# Values estimated by a neural network for possibly hypothetical materials

When Ga2AuPdSr in P4/nmm is calculated with ML-r2SCAN meta-GGA, the ε″ (interband, 1.25 eV) is 29.4.
When YInSe3 in Cmc21 is calculated with ML-rev-vdW-DF2, the magnetization M is 0.000 μB/atom.
We ran ML-r2SCAN meta-GGA on Pt2Rh2Y5 in R3 and found that its real part of the dielectric function at 633 nm is -1.2.
We ran ML-r²SCAN shifted to the HSE06 gap on Sn2Zr3O10 in Cm and found that its birefringence at a wavelength of 589 nm is 0.077.
We ran ML-r²SCAN+rVV10 on Sc4TlTe7 in P-3m1 and found that its real part of the dielectric function at 633 nm is 12.9.
When Ca8GaSb12P3Ir16 in Pm-3m is calculated with ML-r2SCAN meta-GGA, the visible light transmission (VLT) through a 10 nm film is 29.5 %.
When Fm-3m HoAs(100) on Ia-3 Gd2O3(110) is calculated with ML-r²SCAN+rVV10, the interface dipole potential step ΔV is 1.96 eV.
We ran ML-r²SCAN+rVV10 on tetragonal Sr2Nb5O9 (001) deposited on ferroelectric orthorhombic HfO2 (110), coincidence cell 2 and found that its closest atomic contact across the interface is 2.06 Å.
When ordered Hg0.25Zn0.75Te0.25Se0.75 in R3m is calculated with ML-r²SCAN+rVV10, the c-axis hole effective mass is 3.3 mₑ.
When Sc3VO6 in R-3 is calculated with ML-r²SCAN+U shifted to the HSE06 gap, the threshold energy for direct absorption of 10 per micrometer is 5.13 eV.
When melt-quenched amorphous Al19Hf11.3Ti6.2O63.5 is calculated with ML-r²SCAN+rVV10 (remark: a learned potential made the glass), the average cation coordination is 5.37.
When Si3Au4 in I4/mmm is calculated with ML-r2SCAN meta-GGA, the real part of the dielectric function at 633 nm is -6.6.